Values estimated by a neural network (not calculations)

H2ZnSiO4 [Pc]
functional: ML-r2SCAN meta-GGA
low-frequency dielectric constant: 5.5

a-YTaO4/GaN gate stack
functional: ML-r2SCAN with hybrid band edges
remark: a learned potential made the glass; this method failed a lab check
CBO (barrier for electrons): 1.6 eV